Predictions of a model fitted to DFT for possibly hypothetical materials (not first-principles results):

Calculations on Ga on Sr's site in SrGa2Zr2O8 (P21/c) with ML-HSE06 (remark: further charges may be stable) yield a (0/-1) thermodynamic transition level above the valence band edge of 3.37 eV.